Estimates, from a fitted model

For each compound: ML-estimated bandgap [electron-volts]; ML-estimated formation energy [eV/atom]; ML-estimated volume per atom [Å³/atom]
Fe2Se3: 0.76, -0.35, 18.20
Sr5Zn3Ge3S14: 3.1, -1.42, 23.3
Ir0.67S1.9Te0.1: 1.4, -0.45, 17.45
CuGa0.26In0.74Te2: 1.1, -0.34, 28.8
Ce0.05Pr0.95VO4: 3.3, -3.15, 14.70
Ca2V2S3O15: 2.5, -2.26, 12.27
Bi2Te0.61Se2.39: 0.27, -0.27, 29.7
Sm3WO6Cl2.88Br0.12 (P6_3/m): 3.6, -3.11, 15.03
MoS0.47Se1.53: 1.7, -0.83, 19.52
TlSbSeS: 1.3, -0.33, 27.4
BaDy1.6Ho0.4PdO5: 2.3, -3.03, 13.97
lanthanum yttrium sulfide: 2.3, -2.42, 23.9
lutetium sesquitelluride: 1.2, -1.47, 32.6
Mg0.04Zn0.96S: 3.7, -1.08, 19.89
GaAu3O6: 2.0, -0.56, 12.50
Ga2CdH8: 5.3, 0.10, 14.12
Sr2CoTe0.9Ti0.1O6: 3.1, -2.34, 12.46
RuGe1.25Si0.75: 0.54, -0.38, 14.83
Mg3AsSe7 (Imm2): 1.7, -0.78, 24.6
Ba3CaS4: 3.7, -2.39, 30.1
TbEr2P2O7 (P2_1/c): 5.5, -3.47, 12.91
Sr0.1Ba0.9HgGeSe4: 2.4, -0.93, 29.3
Y2Sn3Sb4Cl6O24: 3.8, -1.59, 16.79
BaAgPrTe3: 1.5, -1.43, 32.9